crystal & space group & theory & electron effective mass [m₀] \\
\hline
C15H11BrN2O3 & P-1 & ML-r2SCAN+rVV10 & 7.7 \\
BaCaPrBiO6 & P-1 & ML-r2SCAN+rVV10 & 0.76 \\
MnCr2SeTe3 & Imm2 & ML-r2SCAN meta-GGA & 1.17 \\
AgZn2GaSe4 & I-42m & ML-r2SCAN meta-GGA & 0.121 \\
AgPdF6 & P-1 & ML-r2SCAN+U+rVV10 & 10.0 \\
ordered Sr0.8Ba0.2S & I4/mmm & ML-r2SCAN+rVV10 & 0.45 \\
Nd2GeB2O8 & Pbcn & ML-r2SCAN+rVV10 & 0.77 \\
C4H10N4O6 & R3c & ML-r2SCAN+rVV10 & 9.1 \\